According to ML-DFT (r2SCAN), Au2 Co1 N8 (space group C2/m) has a volume scaling exponent of the magnetic moment of 0.35.
According to ML-r2SCAN+U, As1 Ni1 O6 Sr2 (space group I4/m) has a vibrational free energy at 50 K of 60.6 meV/atom.